Task: estimate the ML-r2SCAN+rVV10 result for amorphous S-Si (30 at.% Si, balance S) (remark: a learned potential made the glass).
Answer: formation energy E_f -0.58 eV per atom

Q: What does ML-r2SCAN+rVV10 give for amorphous Si89Sc11 oxynitride with 25% N (remark: a learned potential made the glass)?
A: The formation energy E_f is -2.49 eV per atom.

Task: estimate the ML-DD-RSH-CAM result for the point defect S_P in In5P3S3 (Cm, monoclinic) (remark: further charges may be stable).
Answer: (0/−1) defect level above the top of the valence band 2.02 eV

Task: estimate the ML-r²SCAN result for Mg2V15Fe2Pd4Ru (P312, trigonal).
Answer: bare plasma frequency ωpl 2.11 eV